Estimates, from a fitted model

# ML-estimated melting point [kelvin]; ML-estimated Debye temperature [kelvins]; ML-estimated mean atomic volume [Å³]; ML-estimated Young's modulus [GPa]; ML-estimated thermal conductivity [W/(cm K)]
monoclinic Sc8Te0.75Sb2.25 (#12): 1962 320 23 110 0.025
Sn2SbSe2Cl3: 640 170 28 29 0.0069
SnFeNa2Se4: 940 180 27 29 0.012
MnPAg: 1226 290 16.1 100 0.020
Si2Pd5: 1455 310 14.1 160 0.21
SeF: 324 150 21 16 0.016
Bi2Ta: 1248 200 25 110 0.08
NiLu: 1466 230 18.7 90 0.36